Surrogate-model predictions

According to ML-HSE06, the first-neighbour pair formed by Te occupying one O site and N occupying one O site in polar orthorhombic HfO2 [Pca21] (remark: shallow levels aren't counted) has a +5/+3 charge-state transition energy above the VBM of 1.23 eV.